compound, symmetry, functional, width of hyperbolic range [eV]
InSnSr₂, #38, ML-r²SCAN, 0.427
AgBa₂Cu₃Ga₄, #115, ML-r²SCAN, 0.000
Au₁₂In₃Sc, #123, ML-r²SCAN, 0.000
Mg₃Ni₂Si₄, #12, ML-r²SCAN, 0.000
Mn4Ni2Pd3Rh27, I-42m, ML-r²SCAN, 0.000
HfN₄NbTa₂, #10, ML-r²SCAN, 0.000
As₂SbY₄, #63, ML-r²SCAN+rVV10, 0.000
SrCa3Hf3Zn8Ga3Rh12, Pma2, ML-r²SCAN, 0.000
Y4SbN2Se, P-6m2, ML-r²SCAN, 0.009
Ga₁₇In₄Ru₃Sr₆Y₂, #12, ML-r²SCAN, 0.000
ThCr2Si2-type As₂LaPd₂, -, ML-r²SCAN, 0.000
AuRu₅Sn₆, #156, ML-r²SCAN, 0.000
Mg8PtRh7, P21/m, ML-r²SCAN, 0.000
GaPd₄Si₃Sr₂, #115, ML-r²SCAN, 0.000
Ca3AuV2, P4/mmm, ML-r²SCAN, 0.000
Ti4PdAu, P4/mmm, ML-r²SCAN, 0.000